ML estimates for possibly hypothetical materials

[ML-r2SCAN+rVV10 with HSE06 band edges] Zn(0001) on top of TiO2(110) (brookite structure): Ec − EF at the interface = 0.42 eV
[ML-r2SCAN+rVV10] barium ruthenium hydride Ba4RuH10 (Cmmm), (021) surface, from the bulk band edges: ionization potential = 3.10 eV
[ML-r2SCAN+rVV10] Rb2SnCl6(111)/CuNbO3(110) junction (remark: this method failed a lab check): W_sep = 0.40 J/m2
[ML-r2SCAN meta-GGA] La8Rh5Cu (I-4), (101) surface: surface energy per unit area = 0.88 J/m2
[ML-r2SCAN meta-GGA] Ti3Ca electrode on amorphous HfSiO4 (remark: a learned potential made the glass; this method failed a lab check): eWF = 3.63 eV
[ML-HSE06 hybrid DFT] molybdenum vanadium oxide MoV2O8 (C2/c): high-frequency dielectric constant = 4.75
[ML-HSE06 with spin–orbit coupling] InP/InxAl1−xAs (x = 0.3125) heterojunction, pseudomorphic on Al0.125Ga0.875Sb(001) (remark: this method failed a lab check): conduction band offset (In0.3125Al0.6875As relative to InP) = 0.41 eV
[ML-DFT (PBEsol)] lanthanum sesquioxide (La2O3) (C2/m), (40-3) surface: ionization potential = 5.04 eV
[ML-HSE06 with spin–orbit coupling] InxAl1−xSb (x = 0.1875)/InP heterojunction, pseudomorphic on GaSb(110) (remark: this method failed a lab check): valence band offset (In0.1875Al0.8125Sb relative to InP) = 0.66 eV
[ML-HSE06 hybrid DFT] vanadium molybdenum oxide V3MoO6 (R3), (01-12) surface, from the bulk band edges: ionization potential = 4.75 eV
[ML-HSE06 hybrid DFT] AsO2 (Ama2), (100) surface, from the bulk band edges: ionization potential = 8.59 eV
[ML-r2SCAN meta-GGA] Zr-Ga-Sn compound Zr6GaSn (Pm-3): ωp = 3.67 eV
[ML-r2SCAN+rVV10] Ga0.7Sn0.06Sb0.24 metallic glass (remark: a learned potential made the glass): density (d) = 5.83 g cm⁻³
[ML-r2SCAN meta-GGA] Lu3YC3 (R3c), (11-26) surface: ionization potential = 3.02 eV
[ML-r2SCAN meta-GGA] K6 Rb2 S1 Se3 (P-3): electron band mass = 0.35 m₀
[ML-r2SCAN with HSE06's shift] a-GaHfOxNy (Ga:Hf = 86:14, O:N = 53:47) (remark: a learned potential made the glass; this method failed a lab check): estimated optical band gap (Tauc) = 2.94 eV
[ML-r2SCAN+rVV10 with HSE06 band edges] Li(110) on top of MgF2(110) (rutile structure): Ec − EF at the interface = 1.58 eV
[ML-r2SCAN meta-GGA] strontium lanthanum zirconium oxide SrLa2ZrO6 (R3): rigidity modulus = 45.4 GPa
[ML-r2SCAN meta-GGA] Ir3Sr electrode on amorphous HfSiO4 (remark: a learned potential made the glass; this method failed a lab check): eWF = 3.79 eV
[ML-r2SCAN meta-GGA] Ag1 As8 Ca3 Cu2 F5 (P-1): electron band mass = 0.45 m₀
[ML-r2SCAN+rVV10 with HSE06 band edges] monolayer Sb2Te3 on PtTe (remark: this method failed a lab check): Ec − EF at the interface = 0.24 eV
[ML-r2SCAN with HSE06's shift] amorphous Al33K32Si18Ca17 oxide (remark: a learned potential made the glass; this method failed a lab check): estimated optical band gap (Tauc) = 5.22 eV
[ML-HSE06+D3] lithium borocarbide (LiBC) (P63/mmc): estimated energy band gap = 1.46 eV
[an ML model of a dielectric-dependent hybrid with spin–orbit coupling] BaZrxSn1−xO3 (x = 0.5)/SrTiO3 heterojunction, pseudomorphic on SrTiO3(001) (remark: this method failed a lab check): conduction band offset (SrTiO3 relative to BaZr0.5Sn0.5O3) = -2.56 eV
[ML-r2SCAN+rVV10] a-Zn0.91Sn0.09O1.09 (remark: a learned potential made the glass): Young modulus = 95 GPa
[ML-r2SCAN with HSE06 band edges] Ca3Ga2P4 (C2/c), P vacancy (remark: further charges may be stable): trap level Et − Ev (+1/0) = 0.73 eV
[ML-r2SCAN meta-GGA] a-TiSiLaOxNy (Ti:Si:La = 60:30:10, O:N = 79:21) (remark: a learned potential made the glass): low-frequency dielectric constant = 20.0
[ML-r2SCANh] terbium titanium oxide Tb14Ti12O45 (P-3): high-frequency dielectric constant = 4.93
[ML-r2SCAN meta-GGA] La3Y12Mn2Pd15Ru4 (C2), (100) surface: surface energy per unit area = 1.26 J/m2
[an ML model of a dielectric-dependent hybrid with spin–orbit coupling] β-Al0.25In0.25Ga1.5O3/β-AlInxGa1−xO3 (x = 0.25) heterojunction, pseudomorphic on β-Ga2O3(010) (remark: this method failed a lab check): conduction band offset (β-AlIn0.25Ga0.75O3 relative to β-Al0.25In0.25Ga1.5O3) = 0.63 eV
[ML-r2SCAN meta-GGA] strontium yttrium scandium telluride SrYScTe4 (P2/m), (111) surface: ionization potential = 5.04 eV
[ML-r2SCAN meta-GGA] HfCoSn (F-43m): ωp = 3.13 eV